| compound | space group | method | mean κ_lat at 300 K with no phonon–isotope scattering (r2SCAN phonon BTE) [W/mK] |
|---|---|---|---|
| CaSb2P4 | P-6, No. 174 | ML-r2SCAN meta-GGA | 2.09 |